Machine-learning estimates, not calculations

HfZrO4 [Pc], Ag_Hf-Re_Zr complex, an ordered alloy by ML-predicted HSE06 (remark: shallow levels aren't counted) => transition level above valence band (-1/-2) 3.33 eV
zinc-blende AlAs, complex of beryllium at an aluminum site and zirconium in place of one aluminum atom by ML-predicted HSE06 (remark: shallow levels aren't counted) => transition level above valence band (0/-1) 2.08 eV
wurtzite AlN [P63mc], nearest-neighbor pair of a Li_i interstitial and a Be_Al substitution by ML-HSE06 (remark: shallow levels aren't counted) => transition level above valence band (+1/0) 0.29 eV
bulk 2H-MoS2, B occupying one Mo site directly beside interstitial N by ML-estimated HSE06 (remark: shallow levels aren't counted) => -1/-2 level relative to the VBM 0.66 eV
rhombohedral LaAlO3 [R-3c], first-neighbour pair formed by a single Sr atom replacing La and B occupying one Al site by surrogate HSE06 (remark: shallow levels aren't counted) => energy of the +2/+1 transition above the valence band top 0.15 eV
wurtzite GaN, extra H atom between lattice sites directly beside one Be atom in an interstitial position by ML-estimated HSE06 (remark: shallow levels aren't counted) => +3/+1 level relative to the VBM 1.44 eV
crystalline InGaZnO4, with Ga and Zn ordered in rows, Be-on-Ga substitution immediately neighbouring Nb occupying one In site by estimated HSE06 (remark: shallow levels aren't counted) => position of the +2/+1 level above the VBM 0.16 eV
hexagonal La2O3, nearest-neighbor pair of a vacancy on the O site and a Mg_La substitution by ML-HSE06 (remark: shallow levels aren't counted) => transition level above valence band (+1/0) 4.07 eV
baddeleyite (ZrO2), N_O substitution next to substitutional W on the Zr sublattice by ML-estimated HSE06 (remark: shallow levels aren't counted) => transition level above valence band (+7/+6) 0.54 eV
zinc-blende GaSb [F-43m], first-neighbour pair formed by F on the Sb sublattice and the Li_Ga substitutional defect by ML-estimated HSE06 (remark: shallow levels aren't counted) => 0/-2 level relative to the VBM 0.65 eV
monoclinic HfO2, Si_Hf substitutional defect directly beside the Se-on-O substitution by surrogate HSE06 (remark: shallow levels aren't counted) => +4/+2 thermodynamic level (from VBM) 1.63 eV
β-Si3N4, tin in place of one silicon atom next to a V_N vacancy by surrogate HSE06 (remark: shallow levels aren't counted) => (0/-1) level measured from the valence band maximum 2.73 eV
wurtzite ZnO, Na-on-Zn substitution as a nearest neighbour of Ni at an interstitial site by ML-HSE06 (remark: shallow levels aren't counted) => (+1/0) level measured from the valence band maximum 1.59 eV
silicon, Au_Si-Be_Si pair by ML-predicted HSE06 (remark: shallow levels aren't counted) => -1/-2 ionization level above the VBM 0.97 eV
tetragonal SrTiO3, zinc in place of one titanium atom beside sulfur at an oxygen site by ML-HSE06 (remark: shallow levels aren't counted) => transition level above valence band (0/-2) 1.7 eV
α-quartz SiO2, nearest-neighbour pair of N occupying one O site and the Si vacancy by ML-estimated HSE06 (remark: shallow levels aren't counted) => location of ε(0/-1) above the valence band edge 3.77 eV
bixbyite Y2O3, Sn on Y's site next to interstitial Na by surrogate HSE06 (remark: shallow levels aren't counted) => +2/0 charge-state transition energy above the VBM 3.65 eV
α-Al2O3, Be on the Al site paired with C on the Al site by surrogate HSE06 (remark: shallow levels aren't counted) => thermodynamic charge transition level (-5/-6) from the valence band 7.82 eV
rock-salt MgO, first-neighbour pair formed by an extra H atom between lattice sites and an extra C atom between lattice sites by ML-estimated HSE06 (remark: shallow levels aren't counted) => transition level for -1/-3 relative to the VBM 6.29 eV
litharge-type SnO, B substituting for Sn paired with F in place of one O atom by ML-HSE06 (remark: shallow levels aren't counted) => +2/0 level, VBM-referenced 0.22 eV
monoclinic Ga2O3, F-on-O substitution and a single Co interstitial on neighbouring sites by ML-HSE06 (remark: shallow levels aren't counted) => transition level for +3/+2 relative to the VBM 2.07 eV
cubic CaF2, nearest-neighbour configuration of Ti substituting for Ca and the Be_i defect by ML-estimated HSE06 (remark: shallow levels aren't counted) => transition level above valence band (+4/+3) 3.65 eV
cuprite Cu2O, As on O's site next to interstitial F by ML-HSE06 (remark: shallow levels aren't counted) => location of ε(+1/0) above the valence band edge 0.39 eV
cassiterite (SnO2), nearest-neighbor pair of a Cl_i interstitial and a Ga atom occupying a Sn site by ML-predicted HSE06 (remark: shallow levels aren't counted) => ε(+1/0) − E_V 0.87 eV
4H-SiC, vacant silicon site beside phosphorus replacing a silicon atom by ML-predicted HSE06 (remark: shallow levels aren't counted) => ε(+1/0) above the valence band maximum 0.66 eV
BN [F-43m], complex of a C_N substitution and interstitial lithium by ML-predicted HSE06 (remark: shallow levels aren't counted) => +1/0 thermodynamic level (from VBM) 0.24 eV